All values below are estimates from a machine-learned model of what the named method would give, not calculations or measurements. Some random noise has been added.

Our ML-DFT-r2SCAN estimate of the best-site segregation energy for the Sb/Si (110) interface with a single zirconium interstitial (remark: an idealized interface) is -1.37 eV.
ML-DFT-r2SCAN puts the relaxed interfacial work of separation for the Sn (100)-on-ZrSiO4 (101) interface carrying 5.7 nitrogen atoms per square nanometre (remark: not checked against measurements) at 1.3 J/m².
With the ML-DFT-HSE06 functional, the E_bind (positive if bound) for neutral pair from neutral constituents for Cu on Si's site next to Ti on Si's site in diamond cubic Si (Fd-3m) works out to 1.5 eV.
What does ML-DFT-HSE06 give for the pairing energy (neutral pair from neutral constituents, > 0 is attractive) of Co on Ge's site next to Sc on Ge's site in zinc-blende SiGe (F-43m, an ordered alloy)? 0.9 eV.
The interface segregation energy (referenced to the dopant inside the semiconductor, negative if the best interface site attracts it) obtained with ML-DFT-r2SCAN for germanium on the Si sublattice at an interface site in the ScGe (CrB type)/Si (110) stack (remark: an idealized interface) is -0.1 eV.
Going by ML-DFT-HSE06, the binding energy of the added interstitial for the complex formed when palladium at an interstitial site joins a dopant-vacancy complex of composition Se4V in diamond-cubic Ge (remark: all defects neutral) should be 1.25 eV.
Result for a Ti–Cr defect pair (Ti_i–Cr_i) in α-quartz GeO2 (P3_121, trigonal), ML-DFT-HSE06 level, binding energy (positive if they attract) (between neutral defects): -0.4 eV.
If you need the interfacial segregation energy for an extra tantalum atom between lattice sites at the plane of contact between Sr5Ge3 and Ge (110) (remark: an idealized interface), ML-DFT-r2SCAN gives -2.2 eV.
ML-DFT-HSE06 interstitial trapping energy (energy before capture minus energy after, neutral charge states throughout) for diamond cubic silicon (Fd-3m) containing interstitial titanium attached to a vacant site bordered by three Ga in substitutional positions: 1.90 eV.
What does ML-DFT-HSE06 give for the pairing energy (neutral pair from neutral constituents, positive if bound) of Ba on Si's site next to Zr on Si's site in zinc-blende SiGe (F-43m, an ordered alloy)? 1.7 eV.
Note that the ML-DFT-HSE06 binding energy (positive if they attract) (between neutral defects) for P on C's site next to Sb on C's site in 3C-SiC (F-43m) is 0.9 eV.
The short answer is that the ML-DFT-HSE06 binding energy (cost of moving the two defects far apart, all species neutral) for one niobium atom in place of a host Mo atom and a vacancy left by a missing Se atom on neighbouring sites in 1L MoSe2 is 1.3 eV.
For a bromine atom occupying a silicon lattice site paired with an antimony atom occupying a germanium lattice site (Br_Si–Sb_Ge) in zinc-blende Si0.5Ge0.5 (No. 216, chemically ordered alloy), the pair binding energy (neutral defects, energy cost of separating the pair) at the ML-DFT-HSE06 level of theory is 1.4 eV.
ML-DFT-HSE06 binding energy (positive if they attract) (between neutral defects) for a carbon–aluminum defect pair (C_Ge–Alᵢ) in zincblende Si₀.₅Ge₀.₅ (F4̄3m, no. 216, ordered alloy structure): 1.4 eV.
Here the relaxed interfacial work of separation for Co (0001) on tetragonal zirconia-structured ZrO2 (101) with 4.4 oxygen atoms per square nanometre trapped beneath the film (remark: not checked against measurements) is given by ML-DFT-r2SCAN as 0.94 J/m².
Entry for the Nb5Si3/Ge (001) interface with substitutional bismuth on the Ge site (remark: an idealized interface): ML-DFT-r2SCAN segregation energy (minimum dopant energy over interface sites minus its energy within the semiconductor) = -1.9 eV.
The ML-DFT-HSE06 number for the capture energy (drop in energy on adding one neutral interstitial to the neutral cluster) of a dopant-vacancy complex of composition Sn2V in diamond-cubic Ge (Fd-3m) after capturing hydrogen at an interstitial site is 1.92 eV.
